Within ML-r2SCAN, the a-SiO2/a-HfO2 interface with ThO_x interlayer (Th dose 3.6×10¹⁴ cm⁻²) (remark: a learned potential made the glass; this method failed a lab check; the HfO2 is largely crystalline) is found to have a Vt shift of -0.413 V.
monoclinic BaCO2 (P21/c) was studied in ML-GW (G₀W₀@r2SCAN), where its predicted band gap equals 6.77 eV.